Rough figures, taken from calculations and perturbed at random

1. monoclinic ZrO2, titanium replacing zirconium next to yttrium replacing zirconium: approximate DFT-HSE06 transition level ε(−1/0) measured from the VBM 1.19 eV
2. monoclinic HfO2 (P21/c), Mg on Hf's site next to interstitial Li: approximate DFT-HSE06 (remark: at or just beyond a band edge in HSE06) transition level ε(−2/−1) measured from the VBM 6.05 eV
3. GaN, boron replacing gallium next to interstitial nitrogen: approximate DFT-HSE06 transition level ε(0/+1) measured from the VBM 0.98 eV
4. ordered Hf0.5Zr0.5O2 (Pc, no. 7), aluminum replacing zirconium next to lanthanum replacing hafnium, modeled as an ordered alloy: approximate DFT-HSE06 (remark: the host may rearrange around Al_Zr–La_Hf(+1); the host may rearrange around Al_Zr–La_Hf(0)) transition level ε(0/+1) measured from the VBM 0.76 eV